According to ML-r²SCAN+rVV10 shifted to the HSE06 gap, CsRb3Cu2As2 in Pm has a direct optical absorption coefficient α at λ = 589 nm of 1.4 per μm. According to ML-r²SCAN+U shifted to the HSE06 gap, Cr4V2O9 in P-3c1 has a direct optical absorption coefficient α at λ = 589 nm of 0.0 per μm. According to ML-r²SCAN shifted to the HSE06 gap, tetragonal FrOsF8 in P4/nmm has a direct optical absorption coefficient α at λ = 589 nm of 0.0 per μm. According to ML-r²SCAN+rVV10 shifted to the HSE06 gap, C8H16Cl2N2OPtS in P-1 has a direct optical absorption coefficient α at λ = 589 nm of 0.0 per μm. According to ML-r²SCAN+rVV10 shifted to the HSE06 gap, monoclinic GdYI3 in Pc has a direct optical absorption coefficient α at λ = 589 nm of 19.4 per μm. According to ML-r²SCAN+rVV10 shifted to the HSE06 gap, monoclinic C15H16IRbO4 in P2_1 has a direct optical absorption coefficient α at λ = 589 nm of 0.0 per μm. According to ML-r²SCAN+rVV10 shifted to the HSE06 gap, tetragonal Na6Zn2CuS4O2 in I-4 has a direct optical absorption coefficient α at λ = 589 nm of 2.7 per μm. At the ML-r²SCAN shifted to the HSE06 gap level, triclinic RbPd(SO4)2 in P-1 shows a direct optical absorption coefficient α at λ = 589 nm of 18.2 per μm. According to ML-r²SCAN+rVV10 shifted to the HSE06 gap, C13H10ClN3O3 in P-1 has a direct optical absorption coefficient α at λ = 589 nm of 0.0 per μm. At the ML-r²SCAN+U shifted to the HSE06 gap level, MoTa4O12 in C2/c shows a direct optical absorption coefficient α at λ = 589 nm of 0.5 per μm. According to ML-r²SCAN+U+rVV10 shifted to the HSE06 gap, triclinic MgGe3O10 in P-1 has a direct optical absorption coefficient α at λ = 589 nm of 0.0 per μm. At the ML-r²SCAN+rVV10 shifted to the HSE06 gap level, monoclinic Ca2H12IrPtC2Br6 in Pm shows a direct optical absorption coefficient α at λ = 589 nm of 0.0 per μm. At the ML-r²SCAN shifted to the HSE06 gap level, KTaV2O8 in Pnma shows a direct optical absorption coefficient α at λ = 589 nm of 0.0 per μm. At the ML-r²SCAN shifted to the HSE06 gap level, orthorhombic RbNbB2O6 in Pna2_1 shows a direct optical absorption coefficient α at λ = 589 nm of 0.0 per μm. According to ML-r²SCAN+rVV10 shifted to the HSE06 gap, orthorhombic C4H2ClN3O2 in Pna2_1 has a direct optical absorption coefficient α at λ = 589 nm of 0.0 per μm. According to ML-r²SCAN shifted to the HSE06 gap, RbCr2RhO8 in C2/m has a direct optical absorption coefficient α at λ = 589 nm of 0.0 per μm.